Surrogate-model predictions

Task: estimate the ML-predicted r²SCAN+rVV10 result for a film of C15 MgCu2(100) on tetragonal Ta2Si(101).
Answer: work of separation 3.2 J/m²

Q: What does ML-predicted r²SCAN+rVV10 give for a film of rock-salt MgO(100) on cubic CrN(100)?
A: The work of separation is 3.1 J/m².